Estimated by a model fitted to DFT

monoclinic HfO2 (P21/c), N on O's site next to interstitial Ni by ML-predicted hybrid DFT (HSE06) -> E_b for E_F at the CBM (> 0 is attractive) -0.04 eV
alpha-tin monoxide, Ti–W complex (Ti_{Sn}–W_{Sn}) by ML-estimated hybrid DFT (HSE06) (remark: shallow levels aren't counted) -> (+/2+) double donor level above the valence band 0.48 eV
ZnO (P63mc), Br migration by the interstitial mechanism, wurtzite, charge +3 by surrogate hybrid DFT (HSE06) -> migration barrier 1.01 eV
zinc-blende boron nitride, C–Li complex (C_{N}–Li_{B}) by ML-estimated hybrid DFT (HSE06) (remark: shallow levels aren't counted) -> (2−/−) double acceptor level above the valence band 2.64 eV
ZrSiO4 (I41/amd), interstitial Cl next to interstitial H by ML-predicted hybrid DFT (HSE06) -> E_b for (Cl_{i}–H_{i})^2+ formed from Cl_{i}^+ + H_{i}^+ (> 0 is attractive) 0.11 eV
4H-SiC (P63mc), interstitial Co next to interstitial N by ML-estimated hybrid DFT (HSE06) (remark: shallow levels aren't counted) -> (+/2+) double donor level above the valence band 0.44 eV
orthorhombic disilicon dinitride oxide (Cmc2_1, no. 36), Cu–O complex (Cu_{i}–O_{i}) by surrogate hybrid DFT (HSE06) (remark: shallow levels aren't counted) -> (−/0) acceptor level above the valence band 2.53 eV
alpha-quartz germanium dioxide (P3_121, no. 152), Ca–K complex (Ca_{Ge}–K_{i}) by estimated hybrid DFT (HSE06) (remark: shallow levels aren't counted) -> (−/0) acceptor level above the valence band 2.03 eV
α-quartz silica (P3_221, no. 154), Ba-on-Si substitution complexed with vanadium at an interstitial site by ML-predicted hybrid DFT (HSE06) -> E_b for (Ba_{Si}–vanadium_{i})^- formed from Ba_{Si}^2- + vanadium_{i}^+ (> 0 is attractive) 3.14 eV
zinc selenide, Be–Cu complex (Be_{i}–Cu_{i}) by ML-estimated hybrid DFT (HSE06) -> E_b for (Be_{i}–Cu_{i})^3+ formed from Be_{i}^2+ + Cu_{i}^+ (> 0 is attractive) -0.58 eV
β-silicon nitride, Be–Cr complex (Be_{Si}–Cr_{i}) by estimated hybrid DFT (HSE06) -> E_b for E_F at midgap (> 0 is attractive) 2.24 eV
sapphire (alumina), Si-on-Al substitution complexed with vanadium at an interstitial site by ML-predicted hybrid DFT (HSE06) (remark: shallow levels aren't counted) -> (3−/2−) triple acceptor level above the valence band 7.97 eV
gallium nitride, C–N complex (C_{i}–N_{i}) by ML-predicted hybrid DFT (HSE06) -> E_b for (C_{i}–N_{i})^- formed from C_{i}^0 + N_{i}^- (> 0 is attractive) 2.02 eV
monoclinic zirconia, In–Ta complex (In_{Zr}–Ta_{Zr}) by estimated hybrid DFT (HSE06) -> E_b for neutral defects (> 0 is attractive) 4.26 eV
monoclinic ordered Hf0.5Zr0.5O2 (Pc, no. 7), Ta–Cr complex (Ta_{Hf}–Cr_{i}), compositionally ordered alloy by ML-hybrid DFT (HSE06) (remark: shallow levels aren't counted) -> (5−/4−) transition level above the valence band 5.52 eV
β-gallium oxide, Ca–Sc complex (Ca_{Ga}–Sc_{Ga}) by estimated hybrid DFT (HSE06) -> E_b for neutral defects (> 0 is attractive) 0.1 eV